According to ML-r²SCAN+rVV10, triclinic Cu4Hg6Nb3Rh3S8Se12 (P1) has a transverse sound velocity of 1.61 km s⁻¹.
According to ML-r²SCAN, cubic F4Nb3Ti (Pm-3m) has a transverse sound velocity of 3.04 km s⁻¹.